Ga3HRu2 (P21/c) by ML-DFT-HSE06 → predicted band gap Eg 0.36 eV
Zn3BSb3 (R-3) by ML-DFT-HSE06 → predicted band gap Eg 0.09 eV
Ga2HgS2 (Imm2) by ML-DFT-HSE06 → predicted band gap Eg 1.53 eV
Na2O (Fm-3m) by ML-DFT-HSE06 → predicted band gap Eg 3.54 eV
PdO6Cl2 (I-42d) by ML-DFT-HSE06 → predicted band gap Eg 2.69 eV
GaCdAsS (Pca21) by ML-HSE06+D3 → predicted band gap Eg 1.69 eV
RbAs4O6I (P6/mmm) by ML-DFT-HSE06 → predicted band gap Eg 3.78 eV
Bi3SbS6 (R3) by ML-DFT-HSE06 → predicted band gap Eg 1.40 eV
Li16Cu8OsO32P7 (P-1) by ML-DFT-HSE06 → predicted band gap Eg 1.92 eV
NiCeRbS3 (Cmcm) by ML-DFT-HSE06 → predicted band gap Eg 1.39 eV
NpPb2TlBr8 (P2/m) by ML-DFT-HSE06 → predicted band gap Eg 3.16 eV
Ni36Zn3CaO40 (P-1) by ML-DFT-HSE06 → predicted band gap Eg 4.24 eV
ordered Cs0.5Li0.5ZnH3 (P1) by ML-GW (G0W0 from r²SCAN) → predicted band gap Eg 5.95 eV
Ga3Ac3Sr4BaO14 (P-4) by ML-G0W0 with spin-orbit coupling → predicted band gap Eg 5.76 eV
MoTl2O6 (P21/c) by ML-DFT-HSE06 → predicted band gap Eg 2.25 eV
CaBaSi (Pnma) by ML-G0W0 with spin-orbit coupling → predicted band gap Eg 0.70 eV